Estimates, from a fitted model

For each compound: ML-estimated fundamental gap [eV]; ML-estimated average atomic volume [Å³ per atom]; ML-estimated dielectric constant; ML-estimated coefficient of linear thermal expansion [10⁻⁶/K]
Rb₂GeCl₄.₂I₁.₈ = 2.2, 32, 6.9, 39.9
Bi1.51In0.49Te1.7Se1.3 = 0.35, 31, 90, 16.3
Si2S3 = 3.2, 23, 7.0, 14.1
TaZn₂P₂.₁N₀.₉ = 1.1, 17.5, 15, 7.1
LaSb₀.₀₅B₀.₉₅S₃ (space group Pna2₁, No. 33) = 2.7, 21, 15, 12.3
Mg₀.₉₅Cd₀.₀₅In₂Se₄ = 1.9, 27, 10, 9.9
Sr₂Ni₀.₂₃Mg₀.₇₇TeO₆ = 4.1, 12.4, 13, 11.3
Mo₄SrP₂O₁₆ = 2.0, 13.2, 8, 9.9
OI₄ = 1.2, 36, 7.8, 38.0
HfRb₂S₃ = 2.6, 30, 11, 22.8
Sc0.08Cr0.92SbO4 = 2.8, 10.8, 12, 4.9
La2Sn2Se7 = 0.9, 27, 21, 13.8
CuTmTe₂ = 0.9, 27, 16, 12.7
BaHo2MnO5 = 2.7, 14.2, 20, 10.9
SmV₂ErO₈ (space group I4₁/amd, No. 141) = 3.6, 13.6, 11, 4.6
Rb3SnF7 = 7.1, 18.4, 6.4, 27.2
Gd0.1005Co0.5695S2 = 1.2, 18.2, 12, 11.7
In₀.₉FeCo₀.₁O₃ = 2.0, 11.2, 19, 8.1
Lu0.04Eu0.96F3 = 4.5, 12.7, 10, 15.0
Ga₀.₆₂Cu₀.₆₇₅P₀.₁₄₂₄As₀.₂₂₂₆S₂ = 2.2, 20, 10, 10.2
V₃Ca₂RbTe₁₀ = 0.25, 30, 17, 19.5
BaMg₀.₉Zn₀.₁GeSe₄ = 2.5, 29, 10, 13.6
ZnLa₁₂H₁₀O₂₄ = 5.0, 13.1, 20, 12.8
CuI₂ = 1.5, 32, 7.9, 23.0
Zn₂.₁₆Cd₀.₈₄P₂ = 1.1, 19.0, 22, 14.0
ZnN₀.₀₅O₀.₉₅ = 3.1, 12.1, 9, 4.8
CsAuI₂.₇₆Br₀.₂₄ = 1.1, 41, 11, 36.3
Y1.4Tb0.6O3 = 5.1, 15.0, 13, 8.5
Co₆Br₂O₅ = 2.7, 14.3, 8, 13.7
TlSc₀.₆Cr₀.₄Te₂ (space group I4/mcm, No. 140) = 0.33, 29, 34, 17.8
Tl₂TbS₇I₂ = 1.8, 28, 13, 21.0
ZnSrSeO = 3.1, 21, 10, 12.2